BaSrAl₄Si₆O₂₀ [P2₁/m], aluminum-on-barium antisite, growth conditions most conducive to defect formation by ML-r2SCAN with HSE06 band edges (remark: further charges may be stable) → defect formation energy at mid-gap 2.95 eV
SmBi₂O₄Cl [P4/mmm], hafnium atom occupying a samarium lattice site, growth conditions most conducive to defect formation by ML-r2SCAN with HSE06 band edges (remark: further charges may be stable) → defect formation energy at mid-gap -0.58 eV
YGa₃₁O₄₈ (yttrium gallium oxide) [P1], interstitial gallium, growth conditions most conducive to defect formation by ML-r2SCAN with HSE06 band edges (remark: further charges may be stable) → defect formation energy at mid-gap -0.36 eV
Ba₃InSe₄Cl [I4/mcm], chlorine vacancy, growth conditions most conducive to defect formation by ML-r2SCAN+rVV10 with HSE06 band edges (remark: further charges may be stable) → defect formation energy at mid-gap 0.57 eV
CdBe4Te5 [I-4m2], Cu on Be's site by an ML model of the study of a defect (r2SCAN+rVV10, against HSE06's band edges) (remark: further charges may be stable) → E_form (mid-gap Fermi level, growth conditions favoring the defect) -0.53 eV
K₂AgPS₄ [Pnn2], sulfur vacancy, growth conditions most conducive to defect formation by ML-r2SCAN+rVV10 with HSE06 band edges (remark: further charges may be stable) → defect formation energy at mid-gap 1.19 eV
Be₃ZnTe₄ (beryllium zinc telluride) [P4̄3m], zinc vacancy, growth conditions most conducive to defect formation by ML-r2SCAN+rVV10 with HSE06 band edges (remark: further charges may be stable) → defect formation energy at mid-gap 0.26 eV
Ge₄TeSe₃ [R3m], selenium-on-germanium antisite, growth conditions most conducive to defect formation by ML-r2SCAN+rVV10 with HSE06 band edges (remark: further charges may be stable) → defect formation energy at mid-gap 0.80 eV
La3AlO6 [R-3], interstitial H by an ML model of the study of a defect (r2SCAN, against HSE06's band edges) (remark: further charges may be stable) → E_form (mid-gap Fermi level, growth conditions favoring the defect) 0.81 eV
WS2 [P63/mmc], Cl on S's site, in the growth that favours it most by ML-r2SCAN+rVV10 with HSE06 band edges (remark: further charges may be stable) → defect formation energy at mid-gap 1.29 eV
ZnIn2Se2S2 [P1], Tl on Zn's site, in the growth that favours it most by ML-r2SCAN+rVV10 with HSE06 band edges (remark: further charges may be stable) → defect formation energy at mid-gap 0.41 eV
Cu₂CdGeSe₂S₂ [C2], magnesium atom occupying a copper lattice site, growth conditions most conducive to defect formation by ML-r2SCAN with HSE06 band edges (remark: further charges may be stable) → defect formation energy at mid-gap 0.57 eV